Values estimated by a neural network for known or invented materials (not simulated directly)

When La2Ir3AuRh4 (P-4m2) is calculated with ML-DFT-r2SCAN, the plasma frequency is 3.29 eV. When Mg24Ti8Si35C4 (P-1) is calculated with ML-DFT-r2SCAN, the plasma frequency is 2.14 eV. We ran ML-r²SCAN+rVV10 on O2Au3SnSb4 (P-4m2) and found that its plasma frequency is 3.90 eV. When Y2AgSn (Fm-3m) is calculated with ML-DFT-r2SCAN, the plasma frequency is 3.15 eV. When LaCaSi (I4/mmm) is calculated with ML-DFT-r2SCAN, the plasma frequency is 1.49 eV. We ran ML-DFT-r2SCAN on La8RuAu2 (C2/m) and found that its plasma frequency is 2.23 eV. When CrMnSi4 (F222) is calculated with ML-DFT-r2SCAN, the plasma frequency is 1.46 eV. We ran ML-DFT-r2SCAN on ScTlB (R-3m) and found that its plasma frequency is 4.69 eV. We ran ML-DFT-r2SCAN on Mg3CoZn (Pmmn) and found that its plasma frequency is 3.75 eV. When Eu3Re2Ag2Mo10 (P-3m1) is calculated with ML-DFT-r2SCAN, the plasma frequency is 3.03 eV. We ran ML-DFT-r2SCAN on Rh5Ga2Si (Pbam) and found that its plasma frequency is 2.73 eV. When LaY2ZrO (P4/mmm) is calculated with ML-DFT-r2SCAN, the plasma frequency is 3.12 eV. When CuNi3Sn2P2 (P21/c) is calculated with ML-DFT-r2SCAN, the plasma frequency is 4.04 eV. When SrRh2Sb2 (P4/nmm) is calculated with ML-DFT-r2SCAN, the plasma frequency is 3.95 eV. We ran ML-DFT-r2SCAN on Y2Th6InAs3C4 (Cc) and found that its plasma frequency is 1.74 eV. We ran ML-DFT-r2SCAN on Hf3Fe (I4/mmm) and found that its plasma frequency is 3.60 eV. We ran ML-r²SCAN+rVV10 on Hf2ZrSe (Cmcm) and found that its plasma frequency is 2.99 eV. When Ti16Pd7RuRh8 (Pm) is calculated with ML-DFT-r2SCAN, the plasma frequency is 2.51 eV. We ran ML-DFT-r2SCAN on Sc5ZrCo6 (Cmmm) and found that its plasma frequency is 4.18 eV. When Ce3Co5Al19 (Cmcm) is calculated with ML-DFT-r2SCAN, the plasma frequency is 1.60 eV. When Sc8RhGa2 (C2/m) is calculated with ML-DFT-r2SCAN, the plasma frequency is 1.59 eV. When La3ZrCo (Cmmm) is calculated with ML-DFT-r2SCAN, the plasma frequency is 2.92 eV. When ReTi3Au4 (P4/mmm) is calculated with ML-DFT-r2SCAN, the plasma frequency is 4.25 eV. We ran ML-DFT-r2SCAN on Y3Sc6U3Pt2 (Pm-3n) and found that its plasma frequency is 1.69 eV.